Estimated by a model fitted to DFT

We ran ML-r2SCAN+rVV10 on P63/mmc CuS(0001) on Fm-3m K2Te(111) (remark: this method failed a lab check: work of separation) and found that its ideal work of separation (W_sep) is 0.4 J m⁻².
We ran ML-r2SCAN+rVV10 on P6322 Ni3N(0001) on Pnma ZrGe(001) and found that its ideal work of separation (W_sep) is 3.4 J m⁻².
We ran ML-r2SCAN+rVV10 on L12 CuAu3 (100) on top of trigonal CaMg2Sb2 (0001) (remark: this method failed a lab check: work of separation) and found that its ideal work of separation (W_sep) is 1.7 J m⁻².
When tetragonal NbP (103) on top of B2 TiTc (111) is calculated with ML-r2SCAN+rVV10, the ideal work of separation (W_sep) is 4 J m⁻².
When tetragonal TiAl3 (001) on top of tetragonal ZrS (001) is calculated with ML-r2SCAN+rVV10, the ideal work of separation (W_sep) is 1.5 J m⁻².
We ran ML-r2SCAN+rVV10 on cubic RuAl (100) on top of C15 ScNi2 (111) and found that its ideal work of separation (W_sep) is 4.8 J m⁻².
When orthorhombic Ca2Si (100) on top of cubic CdTe (100) is calculated with ML-r2SCAN+rVV10, the ideal work of separation (W_sep) is 1.1 J m⁻².
We ran ML-r2SCAN+rVV10 on hexagonal Pt2B (0001) on top of trigonal AgScSe2 (0001) (remark: this method failed a lab check: work of separation) and found that its ideal work of separation (W_sep) is 1.6 J m⁻².
We ran ML-r2SCAN+rVV10 on Imm2 Cu2SnTe3(010) on F-43m DyNiSb(110) (remark: this method failed a lab check: work of separation) and found that its ideal work of separation (W_sep) is 1.4 J m⁻².
When rhombohedral Sb (0001) on top of chalcopyrite-type CuPN2 (110) is calculated with ML-r2SCAN+rVV10 (remark: this method failed a lab check: work of separation), the ideal work of separation (W_sep) is 0.7 J m⁻².
We ran ML-r2SCAN+rVV10 on tetragonal Zr9S2 (101) on top of β-Ta2N (10-10) and found that its ideal work of separation (W_sep) is 4.3 J m⁻².
We ran ML-r2SCAN+rVV10 on tetragonal Ni3P (110) on top of cubic ZrRh3 (100) and found that its ideal work of separation (W_sep) is 3.7 J m⁻².
We ran ML-r2SCAN+rVV10 on tetragonal MoSi2 (101) on top of cubic Pd3Sn (100) and found that its ideal work of separation (W_sep) is 4 J m⁻².
When Pmn21 Cu2MgSiSe4(110) on Immm Rb2PtS2(011) is calculated with ML-r2SCAN+rVV10, the ideal work of separation (W_sep) is 0.5 J m⁻².
We ran ML-r2SCAN+rVV10 on P63/mmc RhTe(10-11) on P63/mmc Sr(0001) and found that its ideal work of separation (W_sep) is 2.2 J m⁻².
When trigonal Ti3O (10-11) on top of tetragonal CoPt (001) is calculated with ML-r2SCAN+rVV10, the ideal work of separation (W_sep) is 5.1 J m⁻².
When marcasite-type CuSe2 (001) on top of bcc Cr (110) is calculated with ML-r2SCAN+rVV10, the ideal work of separation (W_sep) is 3.1 J m⁻².
We ran ML-r2SCAN+rVV10 on tetragonal BiOCl (001) on top of tetragonal SrS2 (112) and found that its ideal work of separation (W_sep) is 0.4 J m⁻².
When P213 RhSi(111) on P63/mmc Ta2GaC(0001) is calculated with ML-r2SCAN+rVV10, the ideal work of separation (W_sep) is 4.8 J m⁻².
We ran ML-r2SCAN+rVV10 on cubic TmAu (110) on top of cubic Co2MnGa (111) and found that its ideal work of separation (W_sep) is 3.4 J m⁻².
We ran ML-r2SCAN+rVV10 on δ-NbN (100) on top of defect chalcopyrite ZnAl2Te4 (100) (remark: this method failed a lab check: work of separation) and found that its ideal work of separation (W_sep) is 0.6 J m⁻².
We ran ML-r2SCAN+rVV10 on P63/mmc NbSe2(0001) on P4/nmm ZrSiS(001) and found that its ideal work of separation (W_sep) is 0.3 J m⁻².
When a Sr (001)/Al-terminated Ti2AlN (0001) stack is calculated with ML-r2SCAN+rVV10 (remark: this method has passed no lab check, and failed one on pairs that react), the separation work is 1.3 J m⁻².
We ran ML-r2SCAN+rVV10 on bcc Mo (110) on top of C15 YPt2 (111) and found that its ideal work of separation (W_sep) is 4.2 J m⁻².
We ran ML-r2SCAN+rVV10 on P6/mmm LaGa2(10-11) on I4/mmm TiH2(101) and found that its ideal work of separation (W_sep) is 1.6 J m⁻².
When Rh(001) on B-ended AlB2(0001) (aluminium diboride structure) is calculated with ML-r2SCAN+rVV10 (remark: this method has passed no lab check, and failed one on pairs that react), the separation work is 4.6 J m⁻².
When cubic YZn (100) on top of tetragonal PbTiO3 (100) is calculated with ML-r2SCAN+rVV10 (remark: this method failed a lab check: work of separation), the ideal work of separation (W_sep) is 2.7 J m⁻².
When fcc Ag (110) on top of zircon-type TaBO4 (100) is calculated with ML-r2SCAN+rVV10 (remark: this method failed a lab check: work of separation), the ideal work of separation (W_sep) is 0.8 J m⁻².
We ran ML-r2SCAN+rVV10 on D022 NbGa3 (001) on top of NaCl-type ThGe (100) and found that its ideal work of separation (W_sep) is 2.3 J m⁻².
We ran ML-r2SCAN+rVV10 on orthorhombic Ag3AsS4 (010) on top of tetragonal Bi2O2Se (101) and found that its ideal work of separation (W_sep) is 0.4 J m⁻².
When a Rh (111)/Ti-terminated Ti2SnC (0001) stack is calculated with ML-r2SCAN+rVV10 (remark: this method has passed no lab check, and failed one on pairs that react), the separation work is 5.9 J m⁻².
We ran ML-r2SCAN+rVV10 on pyrochlore Ca2Ta2O7 (100) on top of cubic SrO (100) and found that its ideal work of separation (W_sep) is 1.2 J m⁻².